Machine-learning estimates, not calculations

With ML-estimated r2SCAN+rVV10, we obtain for Ni3P(110) [I-4] on ScPtSb(110) [F-43m] (remark: this method failed a lab check: work of separation) a separation work of 2.18 J m⁻². With ML-estimated r2SCAN+rVV10, we obtain for ScSe(100) [Fm-3m] on LaSe(100) [Fm-3m] a separation work of 0.6 J m⁻². Calculations on Ti3AlC(100) [Pm-3m] on ScPd3(100) [Pm-3m] with ML-estimated r2SCAN+rVV10 yield a separation work of 4.75 J m⁻². Calculations on a film of Ag(111) on ZrSi(111) (FeB structure) with ML-estimated r2SCAN+rVV10 (remark: this method has passed no lab check, and failed one on pairs that react) yield an ideal work of separation (W_sep) of 2.21 J m⁻². Calculations on LaBO3(100) [Pnma] on AlF3(10-11) [R-3c] with ML-estimated r2SCAN+rVV10 yield a separation work of 1.8 J m⁻². With ML-estimated r2SCAN+rVV10, we obtain for NiAs(10-10) [P6_3/mmc] on Ga2O3(01-12) [R-3c] (remark: this method failed a lab check: work of separation) a separation work of 0.67 J m⁻². With ML-estimated r2SCAN+rVV10, we obtain for Cr3C2(001) [Pnma] on ZnIn2Te4(100) [I-4] (remark: this method failed a lab check: work of separation) a separation work of 1.84 J m⁻². Calculations on TiRu(110) [Pm-3m] on Ti2AlN(10-10) [P6_3/mmc] with ML-estimated r2SCAN+rVV10 yield a separation work of 2.77 J m⁻². Calculations on ThRh3(110) [Pm-3m] on Al2O3(0001) [R-3c] with ML-estimated r2SCAN+rVV10 (remark: this method failed a lab check: work of separation) yield a separation work of 2.24 J m⁻². With ML-estimated r2SCAN+rVV10, we obtain for Pbam Ca2SnO4(101) on Fm-3m CdF2(110) a separation work of 1.31 J m⁻². With ML-estimated r2SCAN+rVV10, we obtain for C2/m Ni3Sn4(20-1) on Pm-3m NiAl(111) a separation work of 2.96 J m⁻². Calculations on LaPb3(111) [Pm-3m] on MgBr2(0001) [P-3m1] with ML-estimated r2SCAN+rVV10 (remark: this method failed a lab check: work of separation) yield a separation work of 0.26 J m⁻². Calculations on NiSb(0001) [P6_3/mmc] on Cu2SnTe3(101) [Imm2] with ML-estimated r2SCAN+rVV10 yield a separation work of 2.11 J m⁻². Calculations on Ca3WO6(001) [P2_1/c] on LiF(100) [Fm-3m] with ML-estimated r2SCAN+rVV10 yield a separation work of 0.73 J m⁻². With ML-estimated r2SCAN+rVV10, we obtain for Mn5Ge3(10-10) [P6_3/mcm] on C(110) [Fd-3m] (remark: this method failed a lab check: work of separation) a separation work of 3.49 J m⁻². Calculations on Imma Ca3GeO(011) on P-3m1 MgCl2(0001) with ML-estimated r2SCAN+rVV10 yield a separation work of 0.27 J m⁻². With ML-estimated r2SCAN+rVV10, we obtain for Tc(10-10) [P6_3/mmc] on MnSb(10-11) [P6_3/mmc] a separation work of 3.34 J m⁻². Calculations on NbTe4(100) [P4/mcc] on Co2AlSi2(0001) [P-3m1] with ML-estimated r2SCAN+rVV10 yield a separation work of 0.77 J m⁻². Calculations on I41md NbAs(103) on C2/m In2Ge2O7(110) with ML-estimated r2SCAN+rVV10 (remark: this method failed a lab check: work of separation) yield a separation work of 1.24 J m⁻². Calculations on Mo5Si3(100) [I4/mcm] on CsH(100) [Fm-3m] with ML-estimated r2SCAN+rVV10 (remark: this method failed a lab check: work of separation) yield a separation work of 1.18 J m⁻². Calculations on R-3m KNdS2(10-14) on P63/mmc AgAlO2(10-10) with ML-estimated r2SCAN+rVV10 yield a separation work of 0.73 J m⁻². Calculations on Ba2Bi2O5(100) [P2_1/c] on SnS2(0001) [P-3m1] with ML-estimated r2SCAN+rVV10 yield a separation work of 0.27 J m⁻². With ML-estimated r2SCAN+rVV10, we obtain for YPt3(110) [Pm-3m] on LaYO3(100) [Pnma] (remark: this method failed a lab check: work of separation) a separation work of 2.29 J m⁻². With ML-estimated r2SCAN+rVV10, we obtain for Pnma Ni2Si(100) on P42/n Nb3Si(100) a separation work of 4.44 J m⁻². Calculations on R-3m Ti8C5(01-15) on P-3m1 Ti2O(10-10) with ML-estimated r2SCAN+rVV10 yield a separation work of 4.04 J m⁻². With ML-estimated r2SCAN+rVV10, we obtain for VH2(111) [Fm-3m] on NaO(0001) [P-62m] (remark: this method failed a lab check: work of separation) a separation work of 0.97 J m⁻². With ML-estimated r2SCAN+rVV10, we obtain for Fd-3m TiW(110) [bcc (110)] on P6/mmm TiB2(10-12) a separation work of 4.88 J m⁻². Calculations on Na2S(111) [Fm-3m] on Te4O9(0001) [R-3] with ML-estimated r2SCAN+rVV10 yield a separation work of 0.66 J m⁻². Calculations on LaAlO3(100) [Pm-3m] on Si(100) [Fd-3m] with ML-estimated r2SCAN+rVV10 yield a separation work of 2.38 J m⁻². With ML-estimated r2SCAN+rVV10, we obtain for C(0001) [P6_3/mmc] on CrSi2(10-10) [P6_222] (remark: this method failed a lab check: work of separation) a separation work of 1.02 J m⁻². Calculations on Fm-3m Co2MnGa(110) on R-3m LaCuO2(01-12) with ML-estimated r2SCAN+rVV10 (remark: this method failed a lab check: work of separation) yield a separation work of 1.48 J m⁻². With ML-estimated r2SCAN+rVV10, we obtain for CaH2(001) [Pnma] on InAs(110) [F-43m] a separation work of 0.88 J m⁻².